According to ML-RPBE, a Zr<sub>3</sub>NiN(001) slab [Cmcm, orthorhombic] has an E<sub>ad</sub> of C using RPBE of 1.01 eV. At the ML model of the study of adsorption in HSE06 (starting from r²SCAN's structures) level, a CdZnAl(311) slab [Fddd, orthorhombic] shows a HSE06 adsorption energy of S of -1.28 eV. At the ML model of the study of adsorption in HSE06 (starting from r²SCAN+rVV10's structures) level, a Sc(10-11) slab [P6<sub>3</sub>/mmc, hexagonal] shows a HSE06 adsorption energy of CO of -3.77 eV. According to ML-r2SCAN, a TiVN<sub>2</sub>(01-18) slab [R-3m, rhombohedral] has an adsorption energy E<sub>ads</sub> of F at the r2SCAN level of -1.66 eV. According to an ML model of the study of adsorption in HSE06 (starting from r²SCAN's structures), the (01-18) surface of HfTiSi [R-3m] has a HSE06 adsorption energy of N of -2.96 eV. At the ML-RPBE level, a MgLi<sub>4</sub>Ir<sub>2</sub>(110) slab [I4/mmm, tetragonal] shows an E<sub>ad</sub> of H using RPBE of -0.65 eV. At the ML-RPBE level, a ScBO<sub>3</sub>(001) slab [P2<sub>1</sub>, monoclinic] shows an E<sub>ad</sub> of O using RPBE of 2.86 eV. At the ML-r2SCAN level, an Ir<sub>5</sub>B<sub>4</sub>Si(110) slab [P4/mmm, tetragonal] shows a r²SCAN adsorption energy of NH<sub>3</sub> of -1.20 eV.